Machine-learning estimates, not calculations

We ran ML-r2SCAN+rVV10 on I4/mcm Ta2B(001) on Fm-3m Pt(100) and found that its work of separation is 6.66 J/m².
We ran ML-r2SCAN+rVV10 on Pb(111) on ZnF2(100) (rutile structure) (remark: this method has passed no lab check, and failed one on pairs that react) and found that its work of separation is 0.37 J/m².